Properties predicted by machine learning for possibly hypothetical materials.

crystal & space group & system & method & remark & result \\
\hline
SrZn2As2(0001) (P-3m1)/NaYS2(0001) (R-3m) heterostructure & - & - & ML-r2SCAN+rVV10 with HSE06 band edges & - & valence band lineup (SrZn2As2 measured from NaYS2) 1.26 eV \\
Cs2GaBS4 & I-4, No. 82 & S_Ga & ML-r2SCAN with HSE06 band edges & further charges may be stable & (0/−1) level relative to the valence band maximum 1.48 eV \\